| Compound | Symmetry | System | Theory | Remark | Result |
|---|---|---|---|---|---|
| Ba$_7$Cr(BO$_3$)$_6$ | No. 2 | neutral missing barium atom, Ba-rich conditions | ML-r²SCAN | - | formation energy 8.36 eV |
| glassy Sn$_{0.64}$Si$_{0.24}$Mg$_{0.08}$Ga$_{0.04}$O$_{1.9}$ | - | - | ML-r2SCAN+rVV10 | a learned potential made the glass | density 5.28 g/cm³ |
| rocksalt magnesia | - | migration of the magnesium interstitial, ion charge: 3, path: the easiest | ML-r2SCAN on a learned potential's paths | - | migration barrier 0.89 eV |
| LaZn$_2$ (131) surface | No. 65 | - | an ML model of the study of adsorption in HSE06+D4 (starting from r2SCAN's structures) | - | adsorption energy of CO by HSE06+D4 -1.50 eV |
| Mg$_2$RuHf | No. 51 | - | ML-GGA-PBEsol | - | bulk modulus 72 GPa |
| scandium monoboride (111) surface | No. 63 | - | an ML model of the study of adsorption in HSE06+D4 (starting from r2SCAN's structures) | - | adsorption energy of O by HSE06+D4 -3.20 eV |
| Ti$_2$Rh$_2$BiSb | No. 6 | - | ML-r²SCAN | - | bulk modulus 145 GPa |
| Zn$_2$Fe$_3$SiP$_6$ | No. 8 | - | ML-r²SCAN | - | plasma frequency 1.72 eV |
| Ni$_2$NbMo$_2$ (0001) surface | No. 166 | - | ML-BEEF-vdW, on RPBE's structures | - | adsorption energy of H by BEEF-vdW -0.48 eV |
| CsSi$_3$As$_3$ | No. 55 | cadmium substituting for arsenic | an ML model of the study of a defect (r2SCAN+rVV10, against HSE06's band edges) | further charges may be stable | defect's formation energy in mid-gap, under the growth that favours it 1.71 eV |
| glassy Ta$_{0.68}$Y$_{0.2}$La$_{0.12}$O$_{2.18}$ | - | - | ML-r²SCAN | a learned potential made the glass | static dielectric constant 19.3 |
| Sr$_2$LiBiRuSeO$_{11}$ | No. 53 | - | ML-HSE | - | estimated band gap 2.33 eV |
| Si(001)–Pt$_3$In interface, with Au segregated at the interface | - | - | ML-r2SCAN with HSE06 band edges | this method failed a lab check | electron barrier 0.69 eV |
| MgSnAs$_2$ | No. 122 | - | ML-HSE | - | estimated band gap 1.29 eV |
| Nd$_2$Th$_3$CdS$_{10}$ | No. 52 | - | ML-r2SCAN and HSE06 | - | static dielectric constant 21.5 |
| SrCu$_2$O$_3$ | No. 65 | neutral missing oxygen atom, O-rich conditions | ML-r²SCAN | - | formation energy 2.59 eV |
| glassy silicon yttrium aluminum oxynitride (Si$_{0.73}$Y$_{0.21}$Al$_{0.06}$O$_{0.746}$N$_{0.746}$) | - | - | ML-r2SCAN with HSE06's shift | a learned potential made the glass; this method failed a lab check | estimated Tauc gap 4.70 eV |
| CoInAl2 | Cmcm | In and Co on each other's sites, charge: 0 | ML-r²SCAN | - | energy to exchange two nearby atoms 2.16 eV |
| Tm$_3$Ge$_2$BiO$_{10}$ | No. 24 | temperature: 300 | ML-r²SCAN | - | mean lattice thermal conductivity with one isotope of each element at 300 K by the Boltzmann equation in r2SCAN 2.19 W/(m K) |
| Ag2VRh5B2 | P4/mbm | (100) surface | ML-RPBE | - | adsorption energy of S by RPBE -2.04 eV |
| indium sulphide | No. 44 | zirconium substituting for indium | ML-r2SCAN with HSE06 band edges | further charges may be stable | transition level above valence band (+1/0) 1.65 eV |
| AlIrO$_4$ | No. 65 | - | ML-r²SCAN | - | formation energy -1.85 eV/atom |
| Sc2Ni2Pd | P4/mbm | (100) surface | ML-r²SCAN | - | adsorption energy of NH3 by r2SCAN -1.04 eV |
| Cu$_2$Be$_{13}$Te$_{14}$ | No. 156 | missing beryllium atom | ML-r2SCAN+rVV10 with HSE06 band edges | further charges may be stable | transition level above valence band (0/-1) 0.07 eV |